Machine-learning estimates, not calculations

rock-salt ZrN, Re_Zr–V_Zr complex by surrogate r2SCAN → migration barrier 3.92 eV
SiO2 (P3221), interstitial F atom in the +1 charge state, α-quartz by ML-predicted r2SCAN → kinetic barrier to long-range diffusion 1.14 eV